1L WSi2N4 contacted by Pb(100); ML-r2SCAN+rVV10 with HSE06 band edges (remark: this method failed a lab check); n-SBH: 0.78 eV
amorphous Ge32Ga16As14Se38; ML-r2SCAN+rVV10 (remark: a learned potential made the glass); elastic modulus: 41.5 GPa